Surrogate-model predictions

Compound	Functional	Remark	Interfacial work of separation [J m-2]
V₈N(100) on RuAl(100)	ML-estimated r2SCAN+rVV10	-	7.07
ZrC(100) on V₂AlC(0001)	ML-estimated r2SCAN+rVV10	-	3.93
hexagonal La(0001) on Co₂Al₉(101)	ML-estimated r2SCAN+rVV10	-	2.94
Nb₃Ge(110) on Fe(110)	ML-estimated r2SCAN+rVV10	-	4.44
SrRuO₃(010) on ZnAl₂Se₄(100)	ML-estimated r2SCAN+rVV10	this method failed a lab check: work of separation	0.66
Ag(111) on Ni₃B(001)	ML-estimated r2SCAN+rVV10	-	2.76
TaN(10-10) [P-6m2] on ScAs(100)	ML-estimated r2SCAN+rVV10	-	0.87
LaZn(110) on fcc Co(110)	ML-estimated r2SCAN+rVV10	-	3.16